Every entry in this file is a machine-learned estimate of what the listed functional would return, not a calculated or measured result. Some random noise has been added.

The ML-HSE06 number for the defect-pair binding energy of an extra Fe atom between lattice sites in the first coordination shell of substitutional Pd in Ge (remark: all defects neutral) is 1.5 eV.
Result for Sc2O3 (Ia-3) with the Cl-on-O substitution sitting right next to Al at an interstitial site, ML-HSE06 level, binding energy (energy released when two neutral defects form a neutral pair): -1.3 eV.
The segregation energy (best interface site versus semiconductor bulk, negative values favour pile-up) that ML-r2SCAN assigns to a single Sc interstitial where PtSn2 meets Si(001) (remark: an idealized interface) is -3.05 eV.
In the case of one Sc atom in an interstitial position at the interface between NbGe2 and Si(110) (remark: an idealized interface), the segregation energy per dopant atom from ML-r2SCAN is about -2.5 eV.
